Surrogate-model predictions

compound, theory, remark, result
Pt (100) [Fm3̄m]/ErAuSn (110) [F4̄3m], ML-estimated r²SCAN+rVV10, this method failed a lab check: work of separation, ideal work of separation (W_sep) 4.03 J/m²
NiSi (111) [Pnma]/InGaSb₂ (001) [P4̄m2] [zincblende (100)], ML-estimated r²SCAN+rVV10, this method failed a lab check: work of separation, ideal work of separation (W_sep) 1.74 J/m²
Zn (101̄0) [P6₃/mmc]/CuInTe₂ (103) [I4̄2d], ML-estimated r²SCAN+rVV10, this method failed a lab check: work of separation, ideal work of separation (W_sep) 0.87 J/m²
PdF₄ (010) [Fdd2]/ScTaO₄ (010) [P2/c], ML-estimated r²SCAN+rVV10, -, ideal work of separation (W_sep) 1.59 J/m²
AgMg (110)/Ta₂O₅ (111) (B-type pentoxide type) interface, ML-estimated r²SCAN+rVV10, this method failed a lab check: a work of adhesion's change between two substrates, separation work 1.14 J/m²
SrSb₂O₆ (101̄1) [P3̄1m]/TeO₃ (011̄2) [R3̄c], ML-estimated r²SCAN+rVV10, -, ideal work of separation (W_sep) 1.68 J/m²
Fm-3m Ir(111) on R-3m KErS2(0001), ML-estimated r²SCAN+rVV10, this method failed a lab check: work of separation, ideal work of separation (W_sep) 0.48 J/m²
Ir(001) on Si-ended RuSi(111) (caesium chloride structure), ML-estimated r²SCAN+rVV10, "this method has passed no lab check, and failed one on pairs that react", separation work 4.87 J/m²
Nb₅B₆ (010) [Cmmm]/Ru (0001) [P6₃/mmc], ML-estimated r²SCAN+rVV10, -, ideal work of separation (W_sep) 5.09 J/m²
ScAs (100) [Fm3̄m]/Nb₂AlC (0001) [P6₃/mmc], ML-estimated r²SCAN+rVV10, -, ideal work of separation (W_sep) 3.28 J/m²
Nb (111) [Im3̄m]/Sm (0001) [P6₃/mmc], ML-estimated r²SCAN+rVV10, -, ideal work of separation (W_sep) 2.98 J/m²
Pb (111)/CeO₂ (110) (fluorite type) interface, ML-estimated r²SCAN+rVV10, this method failed a lab check: a work of adhesion's change between two substrates, separation work 0.92 J/m²